Estimates, from a fitted model

Columns: ML-estimated band gap E_g [eV]; ML-estimated thermal conductivity [W/(m K)]
Cs<sub>2</sub>S<sub>10</sub>Sb<sub>2</sub>Si<sub>3</sub> | 2.73 0.80
Eu<sub>9</sub>Al<sub>2</sub>Te<sub>3</sub>O<sub>18</sub>F<sub>15</sub> | 3.24 2.55
Cu0.1Zn0.9S | 2.84 5.5
Li2Cd3S4 | 2.81 3.19
Zn<sub>0.69</sub>Mn<sub>0.31</sub>Se | 2.87 3.36
TaS1.45O0.55F | 1.97 2.65
Zn0.92Mg0.08Ga2Se4 | 2.47 3.22
KBI<sub>4</sub>O<sub>12</sub> | 4.08 0.99